Estimated by a model fitted to DFT

compound; space group; system; method; remark; transition level above valence band (0/-1) [eV]
4H-SiC; P63mc; single N interstitial and the Nb_C substitutional defect on neighbouring sites; surrogate HSE06; shallow levels aren't counted; 3.08